## Al-Si-Sc-O glass (cation ratio Al:Si:Sc = 45:44:11)
ML-r2SCAN with HSE06's shift results
remark: a learned potential made the glass; this method failed a lab check
estimated optical band gap (Tauc): 6.19 eV

## strontium-sulfur glass (36 at.% Sr and 64 at.% S)
ML-r2SCAN with HSE06's shift results
remark: a learned potential made the glass; this method failed a lab check
estimated optical band gap (Tauc): 3.02 eV

## amorphous Ge94Mo6 oxynitride with 50% N
ML-r2SCAN with HSE06's shift results
remark: a learned potential made the glass; this method failed a lab check
estimated optical band gap (Tauc): 3.12 eV

## B/Zn-doped SiO₂ glass (14 cation % B and 5 cation % Zn)
ML-r2SCAN with HSE06's shift results
remark: a learned potential made the glass; this method failed a lab check
estimated optical band gap (Tauc): 7.04 eV

## Ti-Na-O glass (cation ratio Ti:Na = 75:25)
ML-r2SCAN with HSE06's shift results
remark: a learned potential made the glass; this method failed a lab check
estimated optical band gap (Tauc): 4.16 eV

## Hf-Y-Si-O glass (cation ratio Hf:Y:Si = 46:27:27)
ML-r2SCAN with HSE06's shift results
remark: a learned potential made the glass; this method failed a lab check
estimated optical band gap (Tauc): 5.80 eV

## aluminum-tellurium glass (46 at.% Al and 54 at.% Te)
ML-r2SCAN with HSE06's shift results
remark: a learned potential made the glass; this method failed a lab check
estimated optical band gap (Tauc): 1.65 eV

## W-doped SiO₂ glass (5 cation % W)
ML-r2SCAN with HSE06's shift results
remark: a learned potential made the glass; this method failed a lab check
estimated optical band gap (Tauc): 5.85 eV

## Zn-Hf-B-O glass (cation ratio Zn:Hf:B = 61:20:19)
ML-r2SCAN with HSE06's shift results
remark: a learned potential made the glass; this method failed a lab check
estimated optical band gap (Tauc): 3.73 eV

## amorphous Ga38As27S35
ML-r2SCAN with HSE06's shift results
remark: a learned potential made the glass; this method failed a lab check
estimated optical band gap (Tauc): 1.59 eV

## Al-Mg-Hf-O glass (cation ratio Al:Mg:Hf = 35:34:31)
ML-r2SCAN with HSE06's shift results
remark: a learned potential made the glass; this method failed a lab check
estimated optical band gap (Tauc): 5.69 eV

## Si-Lu-W-P-O glass (cation ratio Si:Lu:W:P = 33:33:19:15)
ML-r2SCAN with HSE06's shift results
remark: a learned potential made the glass; this method failed a lab check
estimated optical band gap (Tauc): 4.62 eV

## amorphous Sr52Si41P7 oxide
ML-r2SCAN with HSE06's shift results
remark: a learned potential made the glass; this method failed a lab check
estimated optical band gap (Tauc): 5.93 eV

## amorphous W9Se91
ML-r2SCAN with HSE06's shift results
remark: a learned potential made the glass; this method failed a lab check
estimated optical band gap (Tauc): 1.41 eV

## Al₁₅.₁Si₁₁La₁₀.₂Ca₄.₅O₄₉.₂N₁₀.₁ glass
ML-r2SCAN with HSE06's shift results
remark: a learned potential made the glass; this method failed a lab check
estimated optical band gap (Tauc): 4.89 eV

## Ta-La-Ti-O glass (cation ratio Ta:La:Ti = 48:34:18)
ML-r2SCAN with HSE06's shift results
remark: a learned potential made the glass; this method failed a lab check
estimated optical band gap (Tauc): 4.60 eV